Task: estimate the ML-HSE06 + spin-orbit coupling result for Sn/Al0.5Ga0.5As0.6875P0.3125, pseudomorphic on InP(001) (remark: this method failed a lab check).
Answer: electron barrier from Sn into Al0.5Ga0.5As0.6875P0.3125 -0.03 eV

Task: estimate the ML-HSE06 + spin-orbit coupling result for Si/Ga0.8125In0.1875As, pseudomorphic on Si(001) (remark: this method failed a lab check).
Answer: electron barrier from Si into In0.1875Ga0.8125As 0.25 eV

Q: What does ML-HSE06 + spin-orbit coupling give for Ga0.625Al0.375P/Ga0.875In0.125P, pseudomorphic on InP(001) (remark: this method failed a lab check)?
A: The electron barrier from Al0.375Ga0.625P into In0.125Ga0.875P is 0.07 eV.

Task: estimate the ML-HSE06 + spin-orbit coupling result for CdS0.6875Se0.3125/GaAs0.5625Sb0.4375 on Si0.25Ge0.75(001) (remark: this method failed a lab check).
Answer: electron barrier from CdS0.6875Se0.3125 into GaAs0.5625Sb0.4375 0.71 eV

Task: estimate the ML-HSE06 + spin-orbit coupling result for Zn0.0625Mg0.9375S0.6875Se0.3125/Ga0.5625In0.4375As, pseudomorphic on GaAs(001) (remark: this method failed a lab check).
Answer: electron barrier from Zn0.0625Mg0.9375S0.6875Se0.3125 into In0.4375Ga0.5625As -0.81 eV

Q: What does ML-HSE06 + spin-orbit coupling give for MgSe0.4375S0.5625/GaAs, pseudomorphic on MgS0.5625Se0.4375(001) (remark: this method failed a lab check)?
A: The electron barrier from MgS0.5625Se0.4375 into GaAs is -0.64 eV.

Q: What does ML-HSE06 + spin-orbit coupling give for Ga0.25Al0.75As/Al0.4375In0.5625P, pseudomorphic on GaAs(001) (remark: this method failed a lab check)?
A: The electron barrier from Al0.75Ga0.25As into In0.5625Al0.4375P is -0.06 eV.

Task: estimate the ML-HSE06 + spin-orbit coupling result for In0.25Ga0.75As0.125P0.875/Al0.6875In0.3125P, pseudomorphic on GaAs(001) (remark: this method failed a lab check).
Answer: electron barrier from In0.25Ga0.75As0.125P0.875 into In0.3125Al0.6875P -0.23 eV

Q: What does ML-HSE06 + spin-orbit coupling give for Ga0.4375In0.5625P/Al0.0625Ga0.9375As0.9375Sb0.0625, pseudomorphic on GaAs(001) (remark: this method failed a lab check)?
A: The electron barrier from In0.5625Ga0.4375P into Al0.0625Ga0.9375As0.9375Sb0.0625 is -0.10 eV.

Task: estimate the ML-HSE06 + spin-orbit coupling result for In0.375Al0.625P/Hg0.5Mg0.5S0.875Te0.125 on GaAs(110) (remark: this method failed a lab check).
Answer: electron barrier from In0.375Al0.625P into Hg0.5Mg0.5S0.875Te0.125 -0.77 eV

Q: What does ML-HSE06 + spin-orbit coupling give for GaSb0.625As0.375/AlP, pseudomorphic on InP(001) (remark: this method failed a lab check)?
A: The electron barrier from GaAs0.375Sb0.625 into AlP is -0.33 eV.

Q: What does ML-HSE06 + spin-orbit coupling give for GaSb0.875As0.125/In0.1875Al0.3125Ga0.5Sb, pseudomorphic on ZnTe(110) (remark: this method failed a lab check)?
A: The electron barrier from GaAs0.125Sb0.875 into In0.1875Al0.3125Ga0.5Sb is 0.39 eV.